Predictions of a model fitted to DFT for materials that may not exist:

When NbRh$_{3}$ on α-Ga$_{2}$O$_{3}$ (11$\bar{2}$0) is calculated with ML-r2SCAN with HSE06 band edges (remark: this method failed a lab check), the E$_{c}$ − E$_{F}$ at the interface is 0.89 eV.
We ran ML-DFT-HSE06 on K on Ba's site in Ba2CdGeTe3S (Cm) (remark: further charges may be stable) and found that its ε(+1/0) − E$_{v}$ is 0.05 eV.
When amorphous silicon boron tantalum oxynitride (B/(Si+B+Ta) = 0.1, Ta/(Si+B+Ta) = 0.03, N/(N+O) = 0.3) is calculated with ML-r2SCAN with HSE06's shift (remark: a learned potential made the glass; this method failed a lab check), the estimated optical band gap (Tauc) is 4.74 eV.
When an amorphous SiO$_{2}$/HfO$_{2}$ gate stack with 50% B–50% U oxide dipole layer is calculated with ML-DFT-r2SCAN (remark: a learned potential made the glass; this method failed a lab check; the HfO2 is largely crystalline), the shift in threshold voltage is -0.282 V.
We ran ML-r2SCAN+rVV10 with HSE06 band edges on P63/mmc NiAs(10-10) on F-43m BN(110) (remark: this method failed a lab check) and found that its E$_{c}$ − E$_{F}$ at the interface is 2.90 eV.
We ran ML-r2SCAN+rVV10 on tetragonal MnGa (001)/cubic K$_{2}$O (111) (remark: this method failed a lab check) and found that its work of separation per unit area is 0.45 J/m².
When Ca$_{2}$N on 4H-SiC (0001) is calculated with ML-r2SCAN with HSE06 band edges (remark: this method failed a lab check), the E$_{c}$ − E$_{F}$ at the interface is 1.36 eV.
When Ca$_{2}$MgZr$_{2}$CdB$_{2}$ (P3m1) is calculated with ML-DFT-r2SCAN, the estimated electronic band gap is 0.00 eV.
We ran ML-DFT-r2SCAN on Zr3IrPd (Cmcm) and found that its G is 46.2 GPa.
When a Pd (001)/β-NaFeO2-structured LiGaO$_{2}$ (100) stack is calculated with ML-r2SCAN+rVV10 with HSE06 band edges, the E$_{c}$ − E$_{F}$ at the interface is 2.24 eV.
We ran ML-DFT-r2SCAN on Rh2GaSi (P4/mmm) and found that its E$_{f}$ is -0.66 eV/atom.
When amorphous Sc$_{0.66}$Ti$_{0.34}$O$_{1.67}$ is calculated with ML-r2SCAN+rVV10 (remark: a learned potential made the glass), the formation energy is -3.63 eV/atom.